In the case of CsO7Si2SrY, the room-temperature ML-estimated mean atomic volume is 15.2 Å^3.
In the case of Cs3Nb2SbSe11, the room-temperature ML-estimated mean atomic volume is 31 Å^3.